Predictions of a model fitted to DFT (not calculations):

Compound & Symmetry & Functional & Remark & Predicted band gap [eV] \\
\hline
CsPbCdI$_5$ & C2/c & ML-r2SCAN+rVV10 & - & 2.70 \\
Hf$_4$Sc$_4$Co$_6$NiAu & R$\bar{3}$m & ML-DFT (r2SCAN) & - & 0.00 \\
Rb2H & P-3m1 & ML-r2SCAN+rVV10 & - & 0.00 \\
CuZn$_2$TeO$_6$ & P2$_1$/c & ML-r2SCAN+U & - & 2.01 \\
Ba$_2$AsCl & R$\bar{3}$m & ML-r2SCAN+rVV10 & - & 1.30 \\
stannous selenide & Pnma & ML-DFT (r2SCAN) & - & 0.89 \\
MgSn$_2$Se$_5$ & P2/c & ML-r2SCAN+rVV10 & - & 0.46 \\
Co$_4$Cu$_5$In & Cmmm & ML-DFT (r2SCAN) & - & 0.00 \\
InGaB$_2$Pt$_6$ & C2/c & ML-DFT (r2SCAN) & - & 0.00 \\
Sr2EuCu2GaO7 & Ima2 & ML-DFT (r2SCAN) & - & 0.16 \\
Ho-Fe-In compound HoFe2In9 & P6/mmm, No. 191 & ML-DFT (r2SCAN) & 4f levels left out & 0.00 \\
La$_2$YIn$_3$Ag$_6$Se$_{12}$ & Pmn2$_1$ & ML-r2SCAN+rVV10 & - & 1.04 \\